Within ML-DFT-r2SCAN, InCoGa$_{4}$ in P-6m2 is found to have an absolute value of the spin polarization at E$_{F}$ of 1.3 %.